Approximate values from a learned model for known or invented materials (not first-principles results):

| Formula | Method | Remark | Effective work function (EWF) [eV] |
|---|---|---|---|
| largely disordered Ca3Ba on amorphous ZrO2 | ML-r²SCAN | a learned potential made the glass; this method failed a lab check | 3.47 |
| Sc3Mg/a-Al2O3 | ML-r²SCAN | a learned potential made the glass; this method failed a lab check | 3.41 |
| ScTi/a-HfO2 | ML-r²SCAN | a learned potential made the glass; this method failed a lab check | 3.38 |
| BeY on amorphous HfO2 | ML-r²SCAN | a learned potential made the glass; this method failed a lab check | 3.30 |
| crystalline WAlC2/a-HfO2, interfacial oxygen 7 nm⁻² | ML-r²SCAN | a learned potential made the glass; this method failed a lab check | 4.12 |
| largely disordered W3Au/a-HfO2, interfacial oxygen 2 nm⁻² | ML-r²SCAN | a learned potential made the glass; this method failed a lab check | 4.28 |
| Pb3Ta/a-ZrO2 | ML-r²SCAN | a learned potential made the glass; this method failed a lab check | 4.16 |
| largely disordered Hf3Ir/a-ZrO2, interfacial oxygen 4.5 nm⁻² | ML-r²SCAN | a learned potential made the glass; this method failed a lab check | 3.56 |
| largely disordered ScTc/a-Al2O3 | ML-r²SCAN | a learned potential made the glass; this method failed a lab check | 3.48 |
| crystalline Hf3NbN4/a-SiO2 | ML-r²SCAN | a learned potential made the glass; this method failed a lab check | 4.76 |
| HfTi on amorphous ZrO2 with 7 O/nm² between them | ML-r²SCAN | a learned potential made the glass; this method failed a lab check | 3.58 |
| crystalline Hf3ScN4/a-HfO2 | ML-r²SCAN | a learned potential made the glass; this method failed a lab check | 3.36 |
| crystalline NbOs/a-Al2O3 | ML-r²SCAN | a learned potential made the glass; this method failed a lab check | 4.36 |
| IrNi/a-SiO2 | ML-r²SCAN | a learned potential made the glass; this method failed a lab check | 4.57 |
| Sr3Nb/a-Al2O3 | ML-r²SCAN | a learned potential made the glass; this method failed a lab check | 3.28 |
| ScTi/a-Al2O3 | ML-r²SCAN | a learned potential made the glass; this method failed a lab check | 3.46 |
| Ir3Sc/a-HfO2 | ML-r²SCAN | a learned potential made the glass; this method failed a lab check | 4.13 |
| crystalline RuW on amorphous ZrO2 | ML-r²SCAN | a learned potential made the glass; this method failed a lab check | 4.14 |
| LuZr/a-Al2O3 | ML-r²SCAN | a learned potential made the glass; this method failed a lab check | 3.46 |
| crystalline Sb/a-ZrO2, interfacial oxygen 4.5 nm⁻² | ML-r²SCAN | a learned potential made the glass; this method failed a lab check | 4.82 |
| RuMn on amorphous ZrO2 | ML-r²SCAN | a learned potential made the glass; this method failed a lab check | 4.36 |
| Pd3Lu/a-Al2O3 | ML-r²SCAN | a learned potential made the glass; this method failed a lab check | 4.44 |
| CaPt/a-HfO2 | ML-r²SCAN | a learned potential made the glass; this method failed a lab check | 3.39 |
| crystalline Ru3Sn/a-Al2O3 | ML-r²SCAN | a learned potential made the glass; this method failed a lab check | 4.71 |
| HfLa/a-ZrO2 | ML-r²SCAN | a learned potential made the glass; this method failed a lab check | 3.58 |
| MnSi3/a-HfO2, interfacial oxygen 7 nm⁻² | ML-r²SCAN | a learned potential made the glass; this method failed a lab check | 4.00 |
| ZnTi on amorphous HfO2 | ML-r²SCAN | a learned potential made the glass; this method failed a lab check | 3.66 |
| crystalline NiRu on amorphous SiO2 | ML-r²SCAN | a learned potential made the glass; this method failed a lab check | 4.64 |
| CaTi/a-HfO2, interfacial oxygen 7 nm⁻² | ML-r²SCAN | a learned potential made the glass; this method failed a lab check | 3.29 |
| crystalline IrTaC2/a-Al2O3 | ML-r²SCAN | a learned potential made the glass; this method failed a lab check | 4.18 |
| Ti on amorphous ZrO2 | ML-r²SCAN | a learned potential made the glass; this method failed a lab check | 3.73 |
| PbHf/a-Al2O3 | ML-r²SCAN | a learned potential made the glass; this method failed a lab check | 4.06 |